{"compound": "Rb4P3H9", "space_group": "P42nm", "method": "ML-DFT-r2SCAN", "formation enthalpy [eV atom⁻¹]": -0.3}
{"compound": "ZnBe2Te3", "space_group": "Cc", "method": "ML-DFT-HSE06", "formation enthalpy [eV atom⁻¹]": -0.5}